Rough figures, taken from calculations and perturbed at random

baddeleyite-type HfO₂, sulfur–copper complex (S(O)–Cuᵢ)
functional: approximate hybrid DFT (HSE06)
remark: a level of S_O–Cu_i may be missing
binding energy (positive if they attract) (between neutral defects): 1.04 eV

GaN, gallium–nitrogen divacancy (V(Ga)–V(N))
functional: approximate hybrid DFT (HSE06)
binding energy (positive if they attract) (v_Ga(-1) + v_N(+1) → v_Ga–v_N(0)): 2.43 eV

4H-SiC [P63mc], vacancy of Si next to interstitial H
functional: approximate hybrid DFT (HSE06)
remark: v_Si–H_i can rearrange into a lower defect; v_Si can rearrange into a lower defect
binding energy (positive if they attract) (v_Si(-1) + H_i(+1) → v_Si–H_i(0)): 3.82 eV

quartz (SiO₂) [P3₂21], carbon–phosphorus complex (C(Si)–P(Si))
functional: approximate hybrid DFT (HSE06)
binding energy (positive if they attract) (between neutral defects): 1.58 eV

ordered Hf₀.₅Zr₀.₅O₂ [Pc], silicon–tantalum complex (Si(Hf)–Ta(Hf)), ordered alloy
functional: approximate hybrid DFT (HSE06)
binding energy (positive if they attract) (Si_Hf(0) + Ta_Hf(+1) → Si_Hf–Ta_Hf(+1)): 0.03 eV

Si, aluminum–nickel complex (Al(Si)–Niᵢ)
functional: approximate hybrid DFT (HSE06)
binding energy (positive if they attract) (between neutral defects): 0.52 eV

cubic Y2O3 [Ia-3], Al on Y's site next to a vacancy of O
functional: approximate hybrid DFT (HSE06)
binding energy (positive if they attract) (between neutral defects): 0.88 eV

monoclinic ZrO2 [P21/c], Ca on Zr's site next to Ta on Zr's site
functional: approximate hybrid DFT (HSE06)
binding energy (positive if they attract) (Ca_Zr(-2) + Ta_Zr(+1) → Ca_Zr–Ta_Zr(-1)): 0.09 eV